At the ML-r2SCAN+rVV10 level, the L12 VRh₃(110)/tetragonal barium titanate (100) interface, lattice match 4 (remark: this method failed a lab check) shows a work of separation W_sep of 2.75 J m-2. At the ML-HSE06 hybrid DFT level, orthorhombic Ge₇H₁₇C₇N₂ClO₆ [No. 38] shows a predicted E_gap of 4.41 eV. According to ML-r2SCAN meta-GGA, LiPtIO6 [P-31c] has an electron band mass of 2.02 m0. According to ML-HSE06 hybrid DFT, hexagonal As1 Ca3 Fe3 O3 Se2 [No. 186] has a predicted E_gap of 1.52 eV.